Values estimated by a neural network for known or invented materials.

Formula; Symmetry; Case; Method; Remark; Result
CdBe₂S₃; P3m1, #156; temperature: 300; ML-r2SCAN+rVV10; -; isotopically pure average lattice thermal conductivity at 300 K (r2SCAN, BTE) 13 W/m-K
RbKAuP; P2₁/m, #11; substitutional Si impurity at the P site; ML-r2SCAN with HSE06 band edges; further charges may be stable; transition level ε(+1/0) measured from the VBM 0.2 eV
KNdCdSe3; C2/c; at 300 K; ML-r2SCAN+rVV10; -; isotopically pure lattice thermal conductivity 0.9 W/m-K
Sn (100)–Pd₂Si (101̄1) interface; -; -; ML-r2SCAN+rVV10; this method failed a lab check; work of separation W_sep 1.8 J m⁻²
PtGe contact to H-terminated diamond (110); -; -; ML-r2SCAN with HSE06 band edges; this method failed a lab check; electron injection barrier 4.9 eV
Pd₆Ga₂B; Fm3̄m, #225; -; ML-DFT (r2SCAN); -; ΔHf -0.4 eV per atom
W; Im-3m; dilute Cu solute; ML-DFT (r2SCAN); -; heat of solution ΔH_sol from the pure element 1.6 eV
SrLa14Y; P4/mmm; -; ML-DFT (r2SCAN); -; plasma frequency ωp 2.4 eV
Cr (110)–CeO₂ (111) interface; -; -; ML-r2SCAN+rVV10 with HSE06 band edges; -; electron injection barrier 0.6 eV
Bi₁₂SiO₂₀ (100) on Rh₂S₃ (001); -; -; ML-r2SCAN+rVV10 with HSE06 band edges; -; ΔEv (Bi₁₂SiO₂₀ relative to Rh₂S₃) -1.4 eV
Zr₅ScAg₁₀Pd₂Pt₂; Imm2, #44; -; ML-DFT (r2SCAN); -; plasma frequency ωp 2.9 eV
Ir; Fm3̄m, #225; isolated Y solute atom; ML-DFT (r2SCAN); -; heat of solution ΔH_sol from the pure element -0.7 eV
CoF₂ (100) covered by MnPt (101); -; -; ML-r2SCAN+rVV10; this method failed a lab check; work of separation W_sep 1.2 J m⁻²
LiSrCeS₃; Pnma, #62; -; ML-DFT (r2SCAN); -; isotopically pure average lattice thermal conductivity at 300 K (r2SCAN, BTE) 2.5 W/m-K
ZrTaBi (112̄1) surface; P6̄2m, #189; -; an ML model of the study of adsorption in HSE06 (starting from r2SCAN's structures); -; hybrid-DFT (HSE06) adsorption energy for *H -1.3 eV
amorphous phosphorus-selenium-sulfur (46 at.% P, 31 at.% Se and 23 at.% S); -; -; ML-DFT (r2SCAN); a learned potential made the glass; εs 9